Task: estimate the ML-HSE06 with spin–orbit coupling result for In0.375Ga0.625As0.8125Sb0.1875/GaAs on InP(110) (remark: this method failed a lab check).
Answer: valence-band offset (In0.375Ga0.625As0.8125Sb0.1875 minus GaAs) 0.09 eV

Task: estimate the ML-HSE06 with spin–orbit coupling result for the InAs–In0.0625Al0.5625Ga0.375As0.375Sb0.625 heterointerface, pseudomorphic on GaSb(001) (remark: this method failed a lab check).
Answer: valence-band offset (InAs minus In0.0625Al0.5625Ga0.375As0.375Sb0.625) -0.25 eV

Task: estimate the ML-HSE06 with spin–orbit coupling result for the GaSb–InAs1−xSbx (x = 0.125) heterointerface, pseudomorphic on InP0.5625Sb0.4375(001) (remark: this method failed a lab check).
Answer: valence-band offset (GaSb minus InAs0.875Sb0.125) 0.45 eV

Task: estimate the ML-HSE06 with spin–orbit coupling result for the In0.9375Al0.0625As0.875Sb0.125–GaSb heterointerface, pseudomorphic on Zn0.5Cd0.5Te(001) (remark: this method failed a lab check).
Answer: valence-band offset (In0.9375Al0.0625As0.875Sb0.125 minus GaSb) -0.44 eV

Task: estimate the ML-HSE06 with spin–orbit coupling result for ZnSe0.875Te0.125/Al0.6875Ga0.3125As on GaAs(110) (remark: this method failed a lab check).
Answer: valence-band offset (ZnSe0.875Te0.125 minus Al0.6875Ga0.3125As) -0.39 eV

Q: What does ML-HSE06 with spin–orbit coupling give for Al0.4375Ga0.5625P0.6875Sb0.3125/In0.4375Ga0.5625As0.75Sb0.25 on In0.625Al0.375As(001) (remark: this method failed a lab check)?
A: The valence-band offset (Al0.4375Ga0.5625P0.6875Sb0.3125 minus In0.4375Ga0.5625As0.75Sb0.25) is -0.15 eV.

Task: estimate the ML-HSE06 with spin–orbit coupling result for the Si1−xGex (x = 0.28125)–Si1−xSnx (x = 0.03125) heterointerface, pseudomorphic on Ge(001) (remark: this method failed a lab check).
Answer: valence-band offset (Si0.71875Ge0.28125 minus Si0.96875Sn0.03125) 0.09 eV

Q: What does ML-HSE06 with spin–orbit coupling give for the ZnxMg1−xTe (x = 0.8125)–Zn0.25Cd0.75Se0.875Te0.125 heterointerface, pseudomorphic on GaAs(001) (remark: this method failed a lab check)?
A: The valence-band offset (Zn0.8125Mg0.1875Te minus Zn0.25Cd0.75Se0.875Te0.125) is 0.70 eV.

Q: What does ML-HSE06 with spin–orbit coupling give for the InxAl1−xN (x = 0.0625)–AlxGa1−xN (x = 0.25) heterointerface, pseudomorphic on In0.3125Al0.6875N(10−10) (remark: this method failed a lab check)?
A: The valence-band offset (In0.0625Al0.9375N minus Al0.25Ga0.75N) is -0.37 eV.

Task: estimate the ML-HSE06 with spin–orbit coupling result for the Al0.1875Ga0.8125As0.375P0.625–Al0.5Ga0.5As0.875Sb0.125 heterointerface, pseudomorphic on GaAs(110) (remark: this method failed a lab check).
Answer: valence-band offset (Al0.1875Ga0.8125As0.375P0.625 minus Al0.5Ga0.5As0.875Sb0.125) -0.29 eV

Q: What does ML-HSE06 with spin–orbit coupling give for the AlAs1−xPx (x = 0.0625)–AlAs heterointerface, pseudomorphic on GaAs(001) (remark: this method failed a lab check)?
A: The valence-band offset (AlAs0.9375P0.0625 minus AlAs) is -0.03 eV.

Q: What does ML-HSE06 with spin–orbit coupling give for the In0.1875Al0.0625Ga0.75As–AlxGa1−xAs (x = 0.6875) heterointerface, pseudomorphic on In0.125Al0.875As(001) (remark: this method failed a lab check)?
A: The valence-band offset (In0.1875Al0.0625Ga0.75As minus Al0.6875Ga0.3125As) is 0.35 eV.

Task: estimate the ML-HSE06 with spin–orbit coupling result for the AlxGa1−xSb (x = 0.875)–CdS heterointerface, pseudomorphic on InP(001) (remark: this method failed a lab check).
Answer: valence-band offset (Al0.875Ga0.125Sb minus CdS) 1.94 eV

Q: What does ML-HSE06 with spin–orbit coupling give for the GaP–Al0.75Ga0.25As0.125P0.875 heterointerface, pseudomorphic on GaAs(001) (remark: this method failed a lab check)?
A: The valence-band offset (GaP minus Al0.75Ga0.25As0.125P0.875) is 0.41 eV.

Q: What does ML-HSE06 with spin–orbit coupling give for the In0.5Ga0.5P0.9375Sb0.0625–ZnxMg1−xS (x = 0.125) heterointerface, pseudomorphic on ZnSe(001) (remark: this method failed a lab check)?
A: The valence-band offset (In0.5Ga0.5P0.9375Sb0.0625 minus Zn0.125Mg0.875S) is 2.17 eV.

Task: estimate the ML-HSE06 with spin–orbit coupling result for the AlxGa1−xN (x = 0.25)–ZnO heterointerface, pseudomorphic on ZnO(0001) (remark: this method failed a lab check).
Answer: valence-band offset (Al0.25Ga0.75N minus ZnO) -0.15 eV